Surrogate-model predictions

| Formula | Theory | Remark | Result |
|---|---|---|---|
| film of cubic HfMo2(110) on hexagonal titanium(0001) | estimated r²SCAN+rVV10 | - | ideal work of separation (W_sep) 4.74 J m⁻² |
| film of cubic niobium-tin(110) on orthorhombic chrome carbide (001) | estimated r²SCAN+rVV10 | - | ideal work of separation (W_sep) 4.67 J m⁻² |
| film of tetragonal Nb5Ge3(110) on cubic terbium nitride (100) | estimated r²SCAN+rVV10 | this method failed a lab check: work of separation | ideal work of separation (W_sep) 2.75 J m⁻² |
| film of hexagonal ruthenium(0001) on orthorhombic IrGe(011) | estimated r²SCAN+rVV10 | - | ideal work of separation (W_sep) 3.74 J m⁻² |
| film of cubic barium selenide (100) on hexagonal cadmium bromide (0001) | estimated r²SCAN+rVV10 | - | ideal work of separation (W_sep) 0.26 J m⁻² |
| film of cubic TbHg(110) on trigonal V6C5(0001) | estimated r²SCAN+rVV10 | - | ideal work of separation (W_sep) 3.38 J m⁻² |
| interface between titanium aluminide (101) and SrO-terminated strontium titanate (001) (cubic perovskite type) | estimated r²SCAN+rVV10 | this method failed a lab check: a work of adhesion's change between two substrates | separation work 0.98 J m⁻² |
| film of tetragonal tellurium dioxide (101) on orthorhombic ruthenium diantimonide (110) | estimated r²SCAN+rVV10 | - | ideal work of separation (W_sep) 0.51 J m⁻² |
| film of tetragonal SrGa4(103) on cubic SrMg(110) | estimated r²SCAN+rVV10 | - | ideal work of separation (W_sep) 1.38 J m⁻² |
| film of hexagonal beryllium oxide (11-20) on cubic rubidium bromide (110) | estimated r²SCAN+rVV10 | - | ideal work of separation (W_sep) 0.32 J m⁻² |
| film of rhombohedral bismuth selenide (0001) on trigonal neodymium oxyselenide (0001) | estimated r²SCAN+rVV10 | - | ideal work of separation (W_sep) 0.56 J m⁻² |
| film of hexagonal trititanium aluminide (10-10) on tantalum nitride (10-10) (P-6m2) | estimated r²SCAN+rVV10 | - | ideal work of separation (W_sep) 3.81 J m⁻² |